Compound & Space group & Functional & Result \\
\hline
ZrIrZn$_{5}$ & P4/mmm & ML-r2SCAN & A$_{U}$ 0.96 \\
InSiS3 & P-31m & ML-r2SCAN & α$_{e}$ 0.78 \\